the cubic ScPd$_{3}$(110)/rhombohedral Bi$_{2}$Te$_{2}$S(0001) interface, coincidence cell 2 was studied in ML-r²SCAN+rVV10 (remark: this method failed a lab check), where its work of separation equals 1.6 J/m². Within an ML model of a dielectric-dependent hybrid with spin–orbit coupling, the interface of AgTaO$_{3}$ with NaNbO$_{3}$, coherently strained to (001)-oriented BaTi$_{0.5}$Ge$_{0.5}$O$_{3}$ (remark: this method failed a lab check) is found to have a hole barrier from the first layer into the second of 0.5 eV. the Ga(010)/monolayer MoSi$_{2}$N$_{4}$ junction was studied in ML-r²SCAN+rVV10, where its unrelaxed work of separation equals 0.3 J/m². Within ML-r²SCAN+rVV10, the hexagonal Ru(0001)/GaSe(0001) [P6$_{3}$/mmc] interface (remark: this method failed a lab check) is found to have a work of separation of 1.0 J/m². A neutral tungsten-site vacancy ($\mathrm{V_{W}}$) in Ba$_{2}$FeWO$_{6}$ in No. 14 (W-rich) was studied in ML-r²SCAN+U, where its formation energy equals 6.5 eV. Re(0001)/BaSO$_{4}$(100) was studied in ML-r²SCAN+rVV10 with HSE06 band edges, where its electron barrier equals 3.2 eV. Ti$_{3}$O$_{4}$ in No. 12 was studied in ML-r²SCAN+U (remark: without LO-TO splitting), where its highest zone-center phonon frequency equals 615 cm-1. Within ML-r²SCAN+rVV10, Fm-3m Al(100) on C2/m Pt3Si(11-1) (remark: this method failed a lab check) is found to have a work of separation of 3.8 J/m².